Estimates for ideal, clean interfaces

| Formula | Method | Remark | Work of separation per unit area [J/m2] |
|---|---|---|---|
| orthorhombic MoP2(021) on trigonal SrMg2N2(0001) | surrogate r2SCAN+rVV10 | this method failed a lab check: work of separation | 1.1 |
| Fm-3m Cu(111) on Pm-3m LaZn(110) | surrogate r2SCAN+rVV10 | - | 2.6 |
| WC-type MoP(0001) on orthorhombic ZrGe2(010) | surrogate r2SCAN+rVV10 | - | 4.8 |
| fluorite CaF2(111) on rhombohedral RbHoS2(0001) | surrogate r2SCAN+rVV10 | - | 0.2 |
| I4/mcm Ir3Si(001) on Cmc21 Bi2SiO5(100) | surrogate r2SCAN+rVV10 | this method failed a lab check: work of separation | 2.9 |
| hexagonal WC(10-10) on cubic ZrIr3(110) | surrogate r2SCAN+rVV10 | - | 5.2 |
| rock-salt KI(100) on tetragonal Cu2CdSiTe4(110) | surrogate r2SCAN+rVV10 | - | 0.3 |
| AuCu3-type TmIn3(100) on cubic SrZrO3(100) | surrogate r2SCAN+rVV10 | this method failed a lab check: work of separation | 1.3 |
| hexagonal YGa2(10-11) on cubic BaF2(111) | surrogate r2SCAN+rVV10 | this method failed a lab check: work of separation | 0.8 |
| monoclinic AlGa3N4(010) [wurtzite (11-20)] on rhombohedral MnTiO3(01-12) | surrogate r2SCAN+rVV10 | - | 2.6 |
| D022 NbGa3(101) on bcc Ta(110) | surrogate r2SCAN+rVV10 | - | 3.9 |
| orthorhombic BaPd(010) on orthorhombic PbCl2(100) | surrogate r2SCAN+rVV10 | this method failed a lab check: work of separation | 0.8 |